These calculated values have been blurred a little, so none is exact.

Within approximate r2SCAN meta-GGA, the ΔE_seg (deepest site) for the Ti host with La solute at T = 900 K comes to -0.5 eV.
Approximate r2SCAN+rVV10 with HSE06 band edges valence band offset (Y3TaO7 relative to CeO2) for the Y3TaO7(110) (C2221)/CeO2(111) (Fm-3m) heterojunction: about 0.0 eV.
Approximate HSE06 hybrid DFT predicts the (2-/3-) CTL below the CBM for a N-site vacancy (V_N) in sinoite (disilicon dinitride oxide) (remark: v_N can rearrange into a lower defect; at or just beyond a band edge in HSE06) to be -0.89 eV.
If approximate r2SCAN meta-GGA is used for Ta_i diffusion in corundum aluminum oxide (doubly positive, unpaired electrons: 1), the resulting upper bound on the 3D migration barrier is about 3.0 eV.
In this work, the conduction band offset (Al0.5625Ga0.4375As0.125Sb0.875 relative to AlSb) for an AlSb/Al0.5625Ga0.4375As0.125Sb0.875 heterostructure on AlSb(001) at the approximate HSE06+SOC level is 0.02 eV.
For Nb3Be on amorphous HfO2 (remark: a learned potential made the glass), the rigid work of separation expected from approximate r2SCAN meta-GGA is 3.63 J/m2.
As for the Mg–vacancy pair moving on the Ru sublattice in ruthenium metal, the Qd with approximate r2SCAN meta-GGA comes out at 4.63 eV.
When AlGaN2(000-1) contacted by CoAl (remark: this method failed its lab check) is treated with approximate r2SCAN with HSE06 band edges, the Schottky barrier height for holes is about 2.3 eV.
Next is substitutional Be on Ge or Si sites at the Si/Si0.75Ge0.25(001) heterointerface (0.83×10¹⁴ atoms/cm²) (remark: the alloy is an ordered stand-in), where approximate r2SCAN meta-GGA puts the ΔE_seg (bulk Si → interface) at -0.23 eV.
Here the Schottky barrier height for electrons for ZnTe(001) contacted by Sb (remark: this method failed a lab check: a barrier's change between two contacts on one III–V crystal; this method failed a lab check: a barrier's change between two nitrides or other such compounds on Si or Ge) is given by approximate r2SCAN with HSE06 band edges as about 1.78 eV.
According to approximate HSE06 hybrid DFT, the ΔE_seg (bulk Si → interface) for S in place of Ge or Si at the interface of Si0.75Ge0.25 on Si(001) (1.69×10¹⁴ per cm²) (remark: the alloy is an ordered stand-in) equals about -0.1 eV.
For the P–C complex (P_Si–C_i) in 4H-silicon carbide, the approximate HSE06 hybrid DFT binding energy (P_Si^{+} + C_i^{+} -> (P_Si-C_i)^{2+}, isolated defects minus complex) is -0.62 eV.
Applied to the Al–La complex (Al_Zr–La_Zr) in baddeleyite (zirconium dioxide) (remark: the host may rearrange around Al_Zr–La_Zr(0)), approximate HSE06 hybrid DFT gives the binding energy (neutral pair from neutral constituents, isolated defects minus complex) as 2.10 eV.
Modelling a film of VN(100) (Fm-3m) on ScPd3(100) (Pm-3m) with approximate r2SCAN+rVV10, one finds that the W_sep is about 2.9 J/m2.
What does approximate HSE06 hybrid DFT give for the binding energy (neutral pair from neutral constituents, isolated defects minus complex) of the Ge–O complex (Ge_Al–O_N) in aluminum nitride? about 3.15 eV.
Approximate HSE06 hybrid DFT predicts the energy to move the dopant from the germanium interior to the Si0.5Ge0.5 interior for the Si0.5Ge0.5/Ge(001) heterojunction with an interfacial Ge or Si atom replaced by Bi (1.55×10¹⁴ atoms/cm²) (remark: the alloy is an ordered stand-in) to be about -0.09 eV.
Evaluating the binding energy (EF at the CBM, isolated defects minus complex) for the Si–vacancy complex (Si_Hf–V_Hf) in hafnium orthosilicate (I41/amd) (remark: Si_Hf–v_Hf(-4) may not be converged; v_Hf(-4) may not be converged) with approximate HSE06 hybrid DFT gives -0.88 eV.
System: the O–vacancy complex (O_As–V_As) in gallium(III) arsenide (remark: the host may rearrange around O_As–v_As(+2); O_As–v_As can rearrange into a lower defect); functional: approximate HSE06 hybrid DFT; metastable (2+/+) CTL below the CBM: about 0.8 eV.
